compound & symmetry & method & resistivity at 300 K [μΩ cm] \\
\hline
Y2C2Te & I4/mcm & ML-r2SCAN & 61 \\
Rh₃Tl₂Te₂ & R3̄m, rhombohedral & ML-r2SCAN & 76 \\